Approximate values from a learned model for materials that may not exist (not first-principles results):

Sc4SiAsSe2 (space group P2/m) by ML-DFT (r2SCAN) → negative ratio of transverse to axial strain 0.223
C14H20N2O10 (space group P-1) by ML-r2SCAN+rVV10 → negative ratio of transverse to axial strain 0.303
Au3Rh2Sr3 (space group Immm) by ML-DFT (r2SCAN) → negative ratio of transverse to axial strain 0.326
C13H7CdBrO5 (space group P-1) by ML-r2SCAN+rVV10 → negative ratio of transverse to axial strain 0.312
FeIn6NiPtSn2 (space group P4/mmm) by ML-DFT (r2SCAN) → negative ratio of transverse to axial strain 0.328
Cr3Er5Ga2P7Si (space group P3m1) by ML-DFT (r2SCAN) → negative ratio of transverse to axial strain 0.217
CrS4Ti (space group P6/mmm) by ML-DFT (r2SCAN) → negative ratio of transverse to axial strain 0.259
PtSn2 (space group P21/c) by ML-DFT (r2SCAN) → negative ratio of transverse to axial strain 0.363
AgKN2O6 (space group P21/c) by ML-DFT (r2SCAN) → negative ratio of transverse to axial strain 0.340
Al2Cd2Nd2Tc (space group Cm) by ML-DFT (r2SCAN) → negative ratio of transverse to axial strain 0.286
Ga4PPd12Si (space group C2/m) by ML-DFT (r2SCAN) → negative ratio of transverse to axial strain 0.382
PdPtYZn (space group F-43m) by ML-DFT (r2SCAN) → negative ratio of transverse to axial strain 0.440
Mg2Sc2MnZn7Pd9 (space group Cm) by ML-DFT (r2SCAN) → negative ratio of transverse to axial strain 0.353
Gd2Tl5V3Ni2O17 (space group P21/c) by ML-r2SCAN+U → negative ratio of transverse to axial strain 0.315
Mg2TaY2 (space group I4/mmm) by ML-DFT (r2SCAN) → negative ratio of transverse to axial strain 0.257
Ti3Ni20Ge (space group Ama2) by ML-DFT (r2SCAN) → negative ratio of transverse to axial strain 0.314